1. La2BiO2(101) contact on nickel oxide (100): ML-r²SCAN+rVV10 with HSE06 band edges (remark: this method failed a lab check) n-type SBH 2.25 eV
2. RbHoS2(11-20)/dicalcium silicide (001): ML-r²SCAN+rVV10 (remark: this method failed a lab check) work of separation 0.85 J m⁻²
3. glassy Fe-Co-Ir-Si (14 at.% Co, 11 at.% Ir and 6 at.% Si, balance Fe): ML-r2SCAN (remark: a learned potential made the glass) ρ 9.20 g/cm3
4. (11-20)-oriented rhombohedral Sb2TeS2 surface [No. 160], from the bulk band edges: ML-r2SCAN E_vac − E_VBM 5.05 eV
5. amorphous La54Ti32Hf14 oxide: ML-r²SCAN+rVV10 (remark: a learned potential made the glass) elastic modulus (E) 96 GPa
6. HfV2O7 [P21/c]: ML-r2SCAN r2SCAN-calculated ε_inf 3.70
7. kagome-staircase Ni3V2O8: ML-r²SCAN+rVV10, quasi-harmonic to first order r2SCAN-calculated average linear thermal expansivity at T = 300 K 7.1 10⁻⁶/K
8. monoclinic Ba2SiTe4 [No. 11]: ML-r2SCAN hole effective mass mp* 0.59 m_0